Machine-learning estimates, not calculations

Within estimated HSE06, Se on O's site next to Y on In's site in bixbyite In2O3 [Ia-3] (remark: shallow levels aren't counted) is found to have a transition level (+6/+4) above E$_v$ of 0.49 eV.
A complex of a lutetium substitutional on gallium and a molybdenum substitutional on gallium (Lu$_{Ga}$–Mo$_{Ga}$) in beta-gallium(III) oxide was studied in estimated HSE06 (remark: shallow levels aren't counted), where its double donor level (+2/+1) above E$_v$ equals 2.03 eV.
A complex of a silver substitutional on gallium and a copper substitutional on gallium (Ag$_{Ga}$–Cu$_{Ga}$) in ZB gallium arsenide was studied in estimated HSE06 (remark: shallow levels aren't counted), where its transition level (−3/−4) above E$_v$ equals 1.33 eV.
Within surrogate HSE06, a complex of a silver substitutional on aluminum and a calcium substitutional on aluminum (Ag$_{Al}$–Ca$_{Al}$) in alpha-aluminum oxide (remark: shallow levels aren't counted) is found to have a double acceptor level (−1/−2) above E$_v$ of 1.92 eV.
Within ML-predicted HSE06, a complex of a silicon substitutional on oxygen and a zirconium substitutional on cerium (Si$_{O}$–Zr$_{Ce}$) in ceria (cerium dioxide) [Fm$\bar{3}$m, no. 225] (remark: shallow levels aren't counted) is found to have an acceptor level (0/−1) above E$_v$ of 2.8 eV.
Within ML-estimated HSE06, a complex of a tin substitutional on carbon and an interstitial oxygen atom (Sn$_{C}$–O$_{i}$) in 4H-silicon carbide (remark: shallow levels aren't counted) is found to have a double donor level (+2/+1) above E$_v$ of 0.74 eV.
A complex of a beryllium substitutional on scandium and a nickel substitutional on scandium (Be$_{Sc}$–Ni$_{Sc}$) in C-type scandia was studied in estimated HSE06 (remark: shallow levels aren't counted), where its transition level (−3/−4) above E$_v$ equals 5.49 eV.
Within ML-predicted HSE06, Na on Si's site next to interstitial O in α-quartz SiO2 [P3221] (remark: shallow levels aren't counted) is found to have a double donor level (+2/+1) above E$_v$ of 0.82 eV.